Values estimated by a neural network (not simulated directly):

Crystal; Space group; Theory; Reflectivity for light of wavelength 450 nm [%]
Mg-Pt-Sn compound MgPt3Sn2; Cmmm; ML-DFT-r2SCAN; 52
Mn6Al5Si3Ag13Ir9; R3m; ML-DFT-r2SCAN; 49
zirconium indium gold nitride (ZrIn2AuN); P4/mmm; ML-DFT-r2SCAN; 55
Y3Ti2N4; P-3m1; ML-DFT-r2SCAN; 27
TaNbVMg; F-43m; ML-DFT-r2SCAN; 54
As2Pt2SnSi; P3m1; ML-DFT-r2SCAN; 52
Ca-Mg-Pd-Au compound Ca4Mg12Pd3Au2; R-3m; ML-DFT-r2SCAN; 65
Au-Cu-In compound AuCu5In2; Pbam; ML-DFT-r2SCAN; 58
PtIn9Cd15Ac12Sr3; P-42m; ML-r2SCAN+rVV10; 57
scandium tantalum sulfide (Sc6Ta2S); P2_1/c; ML-DFT-r2SCAN; 49
ScRhRuCo; F-43m; ML-DFT-r2SCAN; 54
MnZr3Se6; R-3; ML-DFT-r2SCAN; 32